{"formula": "Ti20Y5Ca15P16N24", "sg": "R-3m", "xc": "ML-r2SCAN meta-GGA", "bulk modulus [GPa]": 138}
{"formula": "Mn4W3Ti", "sg": "Im-3m", "xc": "ML-r2SCAN meta-GGA", "bulk modulus [GPa]": 276}
{"formula": "Al3BC3", "sg": "R3c", "xc": "ML-r2SCAN meta-GGA", "bulk modulus [GPa]": 164}
{"formula": "Zr3La2N4", "sg": "R-3m", "xc": "ML-DFT (PBEsol)", "bulk modulus [GPa]": 162}
{"formula": "Au2RuIr2Sc5", "sg": "Cm", "xc": "ML-r2SCAN meta-GGA", "bulk modulus [GPa]": 136}
{"formula": "SrAu2PtSn", "sg": "I4mm", "xc": "ML-r2SCAN meta-GGA", "bulk modulus [GPa]": 87}
{"formula": "InZn2Mg4", "sg": "R-3m", "xc": "ML-r2SCAN meta-GGA", "bulk modulus [GPa]": 48.3}
{"formula": "Zn2SrAs2", "sg": "P-3m1", "xc": "ML-r2SCAN+rVV10", "bulk modulus [GPa]": 63}